# Properties predicted by machine learning

MgGe4Te5 (R-3m)
functional: ML-r²SCAN+rVV10
estimated band gap: 0.45 eV

SnSeS (Cccm)
functional: ML-HSE06+D3
estimated band gap: 1.08 eV